# Estimates from a network trained on simulations for real and hypothetical materials

With ML-DFT (r2SCAN), we obtain for Ni5SnP (space group P4/mmm) a bare plasma frequency ωpl of 3.9 eV.
With ML-DFT (r2SCAN), we obtain for Cu2MnAl3 (space group R-3m) a bare plasma frequency ωpl of 3.7 eV.
Calculations on Y3Mg3Ti4Zn7Cu3Pt2 (space group R3m) with ML-DFT (r2SCAN) yield a bare plasma frequency ωpl of 2.1 eV.
With ML-DFT (r2SCAN), we obtain for Mg4Au2Ga5 (space group P2/m) a bare plasma frequency ωpl of 6.6 eV.
Calculations on Hf4Zr4N5 (space group Pmm2) with ML-DFT (r2SCAN) yield a bare plasma frequency ωpl of 3.3 eV.
Calculations on Rh2ZrSn (space group I4/mmm) with ML-DFT (r2SCAN) yield a bare plasma frequency ωpl of 2.7 eV.
With ML-DFT (r2SCAN), we obtain for Ta8TiNbTlV (space group C2/m) a bare plasma frequency ωpl of 2.9 eV.
Calculations on Zr5Ti3InBiN3 (space group P-6m2) with ML-DFT (r2SCAN) yield a bare plasma frequency ωpl of 2.7 eV.
Calculations on CaZr6Bi7Ir (space group P-3) with ML-DFT (r2SCAN) yield a bare plasma frequency ωpl of 2.2 eV.
Calculations on Pd4B (space group I41/amd) with ML-DFT (r2SCAN) yield a bare plasma frequency ωpl of 5.1 eV.
Calculations on TlAgZn2O4 (space group I-42m) with ML-DFT (r2SCAN) yield a bare plasma frequency ωpl of 0.4 eV.
With ML-DFT (r2SCAN), we obtain for CaNi2Sn (space group Pmma) a bare plasma frequency ωpl of 4.2 eV.